Estimates, from a fitted model

# ML-estimated static relative permittivity; ML-estimated hardness [GPa]; ML-estimated band gap [eV]
AlNaCr₂O₈: 7.3, 5.7, 2.39
CaNi₃Si₄O₁₂: 7.4, 10.5, 4.60
Pb₂ZnSi₂O₇: 15.9, 5.1, 4.24
KZnCl₃: 7.1, 0.59, 6.01
PbSn₀.₂₂Ti₀.₇₈O₃: 217, 4.19, 3.73
GeC [P63mc]: 10.1, 23.0, 2.80
YHfO₃: 17.2, 12.7, 2.97
Mg₂.₃₈Si₀.₆₂H₄: 11.9, 4.04, 3.40
Dy2Mo3S12: 12.3, 2.22, 1.70
Cr₇S₁₅: 15.2, 6.5, 0.94
Ba1.92Nd0.04Dy0.006Ce0.034MgGe2O7: 8.8, 5.5, 5.19
Ca₃NdNb₃O₁₂: 28.5, 7.0, 4.22
Sm₂Pt₂O₇: 13.8, 11.8, 1.84
Ba₄GdB₃O₁₀: 11.8, 5.1, 5.44
cubic Ba₀.₆Ca₁.₄YNbCe₀.₀₁₆O₆.₀₃₂ [Fm3̄m, #225]: 38.1, 7.2, 3.91
Sn₀.₂₅Hg₀.₇₅I₂: 16.2, 0.485, 1.98